Formula, Theory, Remark, Density [g/cm³]
glassy Sb0.11Te0.43S0.46, ML-r2SCAN+rVV10, a learned potential made the glass, 4.50
glassy Fe0.66Sn0.21Te0.13, ML-r2SCAN, a learned potential made the glass, 7.43
glassy Ta0.48Ti0.33Bi0.19O2.145, ML-r2SCAN+rVV10, a learned potential made the glass, 6.95
glassy In0.7Sn0.23Ge0.07O1.65, ML-r2SCAN+rVV10, a learned potential made the glass, 6.67
"glassy HfSiLaOxNy (Hf:Si:La = 68:20:12, O:N = 37:63)", ML-r2SCAN+rVV10, a learned potential made the glass, 8.38
glassy Ti0.46Zr0.38Bi0.16O1.92, ML-r2SCAN+rVV10, a learned potential made the glass, 5.49
"glassy SiBAlOxNy (Si:B:Al = 54:24:22, O:N = 59:41)", ML-r2SCAN+rVV10, a learned potential made the glass, 2.60
glassy Zr0.65Hf0.19Mg0.12Ta0.04O1.9, ML-r2SCAN+rVV10, a learned potential made the glass, 6.25
glassy Ga0.57Sn0.43O1.715, ML-r2SCAN+rVV10, a learned potential made the glass, 5.98
a-In25.8Si5.8Sn4.2Zn2.7O61.5, ML-r2SCAN+rVV10, a learned potential made the glass, 6.14
"glassy TaZnHfOxNy (Ta:Zn:Hf = 51:42:7, O:N = 51:49)", ML-r2SCAN+rVV10, a learned potential made the glass, 8.15
melt-quenched amorphous Zn0.51In0.17As0.11Sb0.21, ML-r2SCAN+rVV10, a learned potential made the glass, 6.34
"glassy YZrOxNy (Y:Zr = 52:48, O:N = 40:60)", ML-r2SCAN+rVV10, a learned potential made the glass, 5.25
glassy Al0.45Ga0.42In0.13O1.5, ML-r2SCAN+rVV10, a learned potential made the glass, 4.58
amorphous Sb49Ge9Te22Se20, ML-r2SCAN+rVV10, a learned potential made the glass, 5.71
melt-quenched amorphous Fe0.74Co0.13Al0.09Si0.04, ML-r2SCAN, a learned potential made the glass, 7.25
Ga54In14Se32 glass, ML-r2SCAN+rVV10, a learned potential made the glass, 5.36
amorphous La66Ir34 oxynitride with 30% N, ML-r2SCAN+rVV10, a learned potential made the glass, 7.31
"glassy SiLaAlOxNy (Si:La:Al = 46:27:27, O:N = 50:50)", ML-r2SCAN+rVV10, a learned potential made the glass, 4.16
amorphous Mo77Sr23 oxide, ML-r2SCAN+rVV10, a learned potential made the glass, 4.75
glassy Nb0.07Te0.6S0.33, ML-r2SCAN+rVV10, a learned potential made the glass, 4.82
"glassy SiBOxNy (Si:B = 91:9, O:N = 57:43)", ML-r2SCAN+rVV10, a learned potential made the glass, 2.57
glassy La0.86Zr0.14O1.57, ML-r2SCAN+rVV10, a learned potential made the glass, 6.13
amorphous Ga41Al43Se16, ML-r2SCAN+rVV10, a learned potential made the glass, 4.38